Surrogate-model predictions for possibly hypothetical materials:

ML-r2SCAN+rVV10 with HSE06 band edges run on wurtz-stannite Cu2ZnSiS4 (010)/cubic BeSe (110) stack finished: VBM of the film relative to the substrate = 0.4 eV
ML-r2SCAN+rVV10 with HSE06 band edges run on antiperovskite Sr3BiN (110)/monoclinic Al2O3 (100) stack finished: VBM of the film relative to the substrate = 5.5 eV
ML-r2SCAN+rVV10 with HSE06 band edges run on wolframite InNbO4 (110)/TiO2 (101) (I41/amd) stack finished: VBM of the film relative to the substrate = -0.1 eV
ML-r2SCAN+rVV10 with HSE06 band edges run on perovskite YScO3 (001)/rhombohedral AlF3 (10-14) stack finished: VBM of the film relative to the substrate = 3.7 eV
ML-r2SCAN+rVV10 with HSE06 band edges run on chalcopyrite AgAlTe2 (110)/cubic Ag3PO4 (100) stack finished: VBM of the film relative to the substrate = 1.1 eV
ML-r2SCAN+rVV10 with HSE06 band edges run on grossite CaAl4O7 (110)/cubic BaO (100) stack finished: VBM of the film relative to the substrate = -1.4 eV
ML-r2SCAN+rVV10 with HSE06 band edges run on cubic CaSe (100)/mullite-type Bi2Al4O9 (100) stack finished: VBM of the film relative to the substrate = 0.8 eV
ML-r2SCAN+rVV10 with HSE06 band edges run on scheelite CaWO4 (001)/rhombohedral Ba2PCl (10-14) stack finished: VBM of the film relative to the substrate = -4.2 eV
ML-r2SCAN+rVV10 with HSE06 band edges run on I-42d AgInSe2(110) on P63/mmc WSe2(0001) finished: VBM of the film relative to the substrate = -0.6 eV
ML-r2SCAN+rVV10 with HSE06 band edges run on rhombohedral LaSb5O12 (10-14)/orthorhombic InOF (101) stack finished: VBM of the film relative to the substrate = 0.4 eV
ML-r2SCAN+rVV10 with HSE06 band edges run on trigonal SiO2 (10-10)/tetragonal Sr4As2O (001) stack finished: VBM of the film relative to the substrate = -4.5 eV
ML-r2SCAN+rVV10 with HSE06 band edges run on F-43m BAs(110) on F-43m BeTe(110) finished: VBM of the film relative to the substrate = 0.7 eV